# Machine-learning estimates

We ran ML-HSE06 on Cl_O in Au2 O4 Pb2 Se1 [C2/c, #15] (remark: further charges may be stable) and found that its transition level above valence band (+1/0) is 1.09 eV.

When H_i in Ag3 Cu3 P2 S8 [P1, #1] is calculated with an ML model of the study of a defect (r2SCAN, against HSE06's band edges) (remark: further charges may be stable), the defect's formation energy in mid-gap, under the growth that favours it is 1.76 eV.

When Zn0.25Mg0.75S0.8125Se0.1875/Hg0.3125Zn0.6875Se on GaAs(110) is calculated with ML-HSE06 + SOC (remark: this method failed a lab check), the electron barrier from the first layer into the second is -1.11 eV.

We ran ML-HSE06 on Hf2 O8 Sr2 Ti1 [P4bm, #100] and found that its electronic permittivity is 3.79.

We ran ML-r2SCAN+rVV10 on Cl1 Ga2 H1 P2 [Pmn21, #31] and found that its bulk modulus is 32.1 GPa.

We ran ML-HSE06 + SOC on the Cd0.6875Zn0.3125Te/In0.0625Al0.0625Ga0.875Sb heterojunction on a (001) Zn0.375Cd0.625Te substrate (remark: this method failed a lab check) and found that its electron barrier from the first layer into the second is -0.37 eV.

We ran ML-r2SCAN+rVV10 on amorphous As64W32Se4 (remark: a learned potential made the glass) and found that its formation energy is -0.01 eV/atom.

When Fe1 Li2 S5 Y2 [C2/m, #12] is calculated with ML-r2SCANh, the electronic permittivity is 5.66.

When the (100) surface of SrPtAs [P213] is calculated with ML-r2SCAN+rVV10, the surface energy is 0.98 J/m².

When neutral V_S in Bi1 In1 S4 Zn1 [Imma, #74] (S-rich) is calculated with ML-r2SCAN+rVV10, the defect formation energy is 1.99 eV.

We ran ML-r2SCAN on a (110) slab of K6 O1 Se2 [Cmce, #64] (from the bulk band edges) and found that its ionization potential is 2.54 eV.

We ran an ML model of a dielectric-dependent hybrid + SOC on the LaY0.75Al0.25O3/BaTi0.75Zr0.25O3 heterojunction on a (001) KTaO3 substrate (remark: this method failed a lab check) and found that its hole barrier from the first layer into the second is -0.01 eV.

When Ag on Be's site in Cu2BeSnS4 [I-42m] (in the growth that favours it most) is calculated with ML-r2SCAN with HSE06 band edges (remark: further charges may be stable), the formation energy with Fermi level in mid gap is 0.46 eV.

When Au1 O7 Pt2 Y6 Zn1 [P4mm, #99] is calculated with ML-PBEsol, the resistivity at 300 K is 24.9 μΩ cm.

We ran ML-r2SCAN+rVV10 on a (011) slab of La2 Te3 [Immm, #71] and found that its ionization potential is 5.52 eV.

When monolayer bismuth oxychloride contacted by cobalt disilicide (110) is calculated with ML-r2SCAN+rVV10, the unrelaxed work of separation is 0.27 J/m².

When Cu3AlO6 [P-1] is calculated with ML-r2SCAN, the mean lattice thermal conductivity with one isotope of each element at 300 K by the Boltzmann equation in r2SCAN is 20.5 W/(m K).

When Co1 Mg1 Mn2 [F-43m, #216] is calculated with ML-r2SCAN, the energy of formation is 0.03 eV per atom.

We ran ML-r2SCAN0 on Ba2 Ge3 O8 [P-1, #2] and found that its static permittivity is 8.6.

We ran an ML model of a dielectric-dependent hybrid + SOC on the sodium tantalate/YSc0.5Al0.5O3 heterojunction on a (001) BaSnO3 substrate (remark: this method failed a lab check) and found that its hole barrier from the first layer into the second is 0.11 eV.

When Al9 Ge3 Sm4 Y4 [Pa-3, #205] is calculated with ML-r2SCAN, the plasma frequency is 1.93 eV.

We ran ML-r2SCAN on non-crystalline Ge12In22S30Te36 (remark: a learned potential made the glass) and found that its static dielectric constant is 21.0.

We ran ML-r2SCAN+rVV10 on As1 K1 S1 Se1 [Cc, #9] and found that its energy of formation is -0.72 eV per atom.

When a (001) slab of Bi8 Hf1 In6 O24 Pb1 [P21, #4] is calculated with ML-r2SCAN, the surface energy is 0.70 J/m².

When NaPt2S3 [P63mc] is calculated with ML-r2SCAN, the shear modulus is 18.4 GPa.

When V_Se in Mo1 Se16 W7 [P-6m2, #187] (in the growth that favours it most) is calculated with ML-r2SCAN+rVV10 with HSE06 band edges (remark: further charges may be stable), the formation energy with Fermi level in mid gap is 2.18 eV.

We ran ML-r2SCAN+rVV10 on monolayer tin monoxide contacted by arsenic(0001) and found that its unrelaxed work of separation is 0.22 J/m².

When Ag1 Er1 Na1 O9 V2 Y1 [P4/nmm, #129] is calculated with ML-r2SCAN (remark: without LO-TO splitting), the top optical phonon is 918 cm⁻¹.

When Al1 O6 Tm3 [Cmc21, #36] is calculated with ML-r2SCAN, the mean electron mass is 0.50 electron masses.

When the (012) surface of DyNbN2 [Pnma] is calculated with ML-r2SCAN, the work function is 2.82 eV.

We ran ML-r2SCAN on a-Cu42Zn58 (remark: a learned potential made the glass) and found that its formation energy is -0.01 eV/atom.

We ran ML-r2SCAN on Tc-doped Au at 550 K and found that its free energy of segregation to grain boundaries is -0.11 eV.